Machine-learning estimates, not calculations

The La-B pair (La(Hf)–B(Hf)) in monoclinic hafnia (space group P2_1/c, #14) was studied in ML-estimated DFT-HSE06, where its binding energy (B(Hf)^0 + La(Hf)^0 -> (B(Hf)–La(Hf))^0, positive if bound) equals 1.98 eV.